Estimates for ideal, clean interfaces

Pm-3m TiRe(100) on P63/mmc Lu(0001) by ML-r2SCAN+rVV10 → work of separation (WoS) 4.73 J/m2
YPt3(111) [Pm-3m]/Ba2BiSbO6(0001) [R-3] by ML-r2SCAN+rVV10 (remark: this method failed a lab check: work of separation) → work of separation (WoS) 2 J/m2
Fm-3m Pt(111) on P63/mmc Os(10-10) by ML-r2SCAN+rVV10 → work of separation (WoS) 5.17 J/m2
Bi2MgO6(100) [P42/mnm]/CdAs2O6(10-10) [P-31m] by ML-r2SCAN+rVV10 → work of separation (WoS) 1.56 J/m2
NbB(111) [Cmcm]/TaN(100) [Fm-3m] by ML-r2SCAN+rVV10 → work of separation (WoS) 3.43 J/m2
PtS2(0001) [P-3m1]/MgS(100) [Fm-3m] by ML-r2SCAN+rVV10 → work of separation (WoS) 0.32 J/m2
Ni(110) [Fm-3m]/CdGeAs2(101) [I-42d] by ML-r2SCAN+rVV10 (remark: this method failed a lab check: work of separation) → work of separation (WoS) 2.74 J/m2
Ba2ZnN2(001) [I4/mmm]/AlN(10-10) [P63mc] by ML-r2SCAN+rVV10 → work of separation (WoS) 1.66 J/m2
PtSn2(110) [Fm-3m]/BaO2(001) [I4/mmm] by ML-r2SCAN+rVV10 (remark: this method failed a lab check: work of separation) → work of separation (WoS) 0.52 J/m2
YNi2(100) [Fd-3m]/Ti2AlN(0001) [P63/mmc] by ML-r2SCAN+rVV10 → work of separation (WoS) 4.06 J/m2
SnO(001) [P4/nmm]/LiI(100) [Fm-3m] by ML-r2SCAN+rVV10 → work of separation (WoS) 0.2 J/m2
VNi3(112) [I4/mmm]/NbAs(101) [I41md] by ML-r2SCAN+rVV10 → work of separation (WoS) 3.65 J/m2
Li3Sb(100) [Fm-3m]/K2MgH4(001) [I4/mmm] by ML-r2SCAN+rVV10 → work of separation (WoS) 0.45 J/m2
Pm-3m RuAl(110) on Fm-3m PrN(100) by ML-r2SCAN+rVV10 (remark: this method failed a lab check: work of separation) → work of separation (WoS) 2.06 J/m2
Zr5Al3C(10-10) [P63/mcm]/KH(110) [Fm-3m] by ML-r2SCAN+rVV10 (remark: this method failed a lab check: work of separation) → work of separation (WoS) 0.98 J/m2
TaSi2(10-10) [P6422]/GaSe(0001) [P63/mmc] by ML-r2SCAN+rVV10 (remark: this method failed a lab check: work of separation) → work of separation (WoS) 0.79 J/m2
TaB(010) [Cmcm]/YPtSb(100) [F-43m] by ML-r2SCAN+rVV10 (remark: this method failed a lab check: work of separation) → work of separation (WoS) 3.16 J/m2
Ru4Si3(001) [Pnma]/Pt2B(0001) [P63/mmc] by ML-r2SCAN+rVV10 → work of separation (WoS) 3.73 J/m2
Ti2N(110) [P42/mnm]/RbI(100) [Fm-3m] by ML-r2SCAN+rVV10 (remark: this method failed a lab check: work of separation) → work of separation (WoS) 0.62 J/m2
ZrO2(110) [Fm-3m]/Lu2Sn2O7(110) [Fd-3m] by ML-r2SCAN+rVV10 → work of separation (WoS) 2.03 J/m2
MoP(10-11) [P-6m2]/Sn(110) [I41/amd] by ML-r2SCAN+rVV10 → work of separation (WoS) 2.66 J/m2
AgMg(110) on LiCl(110) (rock salt structure) by ML-r2SCAN+rVV10 (remark: this method failed a lab check: a work of adhesion's change between two substrates) → interfacial cleavage energy 0.38 J/m2
Au(001) on a wolframite-structured MgWO4(010) substrate by ML-r2SCAN+rVV10 (remark: this method failed a lab check: a work of adhesion's change between two substrates) → interfacial cleavage energy 0.57 J/m2
RuAl(110) on a TaN-terminated ε-Fe2N-structured Ta2N(11−21) substrate by ML-r2SCAN+rVV10 (remark: this method has passed no lab check, and failed one on pairs that react) → interfacial cleavage energy 4.36 J/m2
I4/mmm TiH2(112) on R-3m CsICl2(10-11) by ML-r2SCAN+rVV10 (remark: this method failed a lab check: work of separation) → work of separation (WoS) 1.85 J/m2
HfSiS(001) [P4/nmm]/YB4(001) [P4/mbm] by ML-r2SCAN+rVV10 → work of separation (WoS) 1.45 J/m2
P42/mnm MnF2(110) on P-31m Li2ZrF6(10-10) by ML-r2SCAN+rVV10 → work of separation (WoS) 0.49 J/m2
CaSnO3(100) [Pnma]/Rb2Se(110) [Fm-3m] by ML-r2SCAN+rVV10 → work of separation (WoS) 0.91 J/m2
YCo5(0001) [P6/mmm]/TiSe2(0001) [P-3m1] by ML-r2SCAN+rVV10 → work of separation (WoS) 1.75 J/m2
Ag3Sn(021) [Pmmn]/Mo2N(101) [I41/amd] by ML-r2SCAN+rVV10 → work of separation (WoS) 3.32 J/m2
Mo3Al2C(100) [P4132]/CuInSe2(110) [I-42d] by ML-r2SCAN+rVV10 (remark: this method failed a lab check: work of separation) → work of separation (WoS) 1.87 J/m2
ZrB2(0001) [P6/mmm]/Hf3Si2(110) [P4/mbm] by ML-r2SCAN+rVV10 → work of separation (WoS) 6.57 J/m2